Values estimated by a neural network for materials that may not exist.

Bi2O2Te(112) (I4/mmm)/CaMoO4(001) (I41/a) heterojunction by ML-r2SCAN+rVV10 with HSE06 band edges -> valence band step from the substrate to the film 4.0 eV
SrFe3NiGeC2O12 (space group Pc) by ML-r2SCAN+U and HSE06 -> static k value 11
LaIr2/Si(100) stack by ML-r2SCAN with HSE06 band edges (remark: this method failed a lab check) -> electron injection barrier 0.5 eV
PdCa2S3 (space group Immm) by ML-HSE06 with spin–orbit coupling -> electron effective mass 0.3 m_0
amorphous Ba78Si22 oxide by ML-r²SCAN (remark: a learned potential made the glass) -> ε(0) 16
amorphous Zr65Mg35 oxynitride with 20% N by ML-r2SCAN with HSE06's shift (remark: a learned potential made the glass; this method failed a lab check) -> predicted E_Tauc 3.8 eV
Pb(111) on CaF2(111) (fluorite structure) by ML-r2SCAN+rVV10 (remark: this method failed a lab check) -> interfacial work of separation 0.3 J/m2
Cs3BAsP (space group Cc), temperature: 300 by ML-r2SCAN+rVV10 -> average lattice thermal conductivity κL at 300 K without isotope scattering (Boltzmann transport equation, r2SCAN) 0.4 W/(m·K)